Estimates, from a fitted model

Columns: ML-estimated band-gap energy [electron volts]; ML-estimated thermal conductivity κ [W/(m K)]; ML-estimated formation enthalpy [eV per atom]
Si0.08Hf0.92S2 is 2.03 4.20 -1.7
In0.7Ga0.3Sb is 0.27 6.1 -0.15
Sn3P4Se9 is 1.47 1.11 -0.24
Ga1.87Sb0.13Se0.3 is 0.87 7.8 -0.19
ordered Na0.25Rb2.75VO4 is 3.89 0.93 -2.3
Na1.94K0.06CdSi2Se6 is 2.67 0.82 -0.9
Y1.6La0.4O3 is 5.63 4.69 -3.9
Ge0.8721C0.0969Ga0.026S0.005O2 is 5.09 5.01 -1.9